Predictions of a model fitted to DFT for materials that may not exist

According to ML-r2SCAN meta-GGA, Rb2ZnSe2 (Ibam) has an electronic band gap at the r2SCAN level without SOC of 2.67 eV.
At the ML-r2SCAN meta-GGA level, NaBaB₉O₁₅ (R3c) shows an electronic band gap at the r2SCAN level without SOC of 6.15 eV.
According to ML-r2SCAN meta-GGA, CaZrTeO₆ (P312) has an electronic band gap at the r2SCAN level without SOC of 3.49 eV.
At the ML-r2SCAN meta-GGA level, LaCuPt₂PbS₇ (Cm) shows an electronic band gap at the r2SCAN level without SOC of 0.62 eV.